Machine-learning estimates, not calculations

P21/m ZrTe3(001) on F-43m GaAs(100) by ML-predicted r2SCAN+rVV10 (remark: this method failed a lab check: work of separation) -> ideal work of separation (W_sep) 0.47 J m⁻²
hexagonal Ho(0001)/cubic CuAu3(111) by ML-predicted r2SCAN+rVV10 -> ideal work of separation (W_sep) 3.39 J m⁻²
Pnma NdBO3(011) on Fd-3m Si(110) by ML-predicted r2SCAN+rVV10 -> ideal work of separation (W_sep) 0.94 J m⁻²
hexagonal TaSi2(10-10)/cubic ScPt(110) by ML-predicted r2SCAN+rVV10 -> ideal work of separation (W_sep) 3.04 J m⁻²
orthorhombic SrSn(010)/cubic KI(110) by ML-predicted r2SCAN+rVV10 (remark: this method failed a lab check: work of separation) -> ideal work of separation (W_sep) 0.31 J m⁻²
tetragonal CoPt(100)/triclinic Mg2V2O7(001) by ML-predicted r2SCAN+rVV10 (remark: this method failed a lab check: work of separation) -> ideal work of separation (W_sep) 1.39 J m⁻²
cubic BN(111)B/rhombohedral RbSmSe2(0001) by ML-predicted r2SCAN+rVV10 -> ideal work of separation (W_sep) 0.58 J m⁻²
cubic Ta(110)/orthorhombic NiGe(001) by ML-predicted r2SCAN+rVV10 -> ideal work of separation (W_sep) 3.74 J m⁻²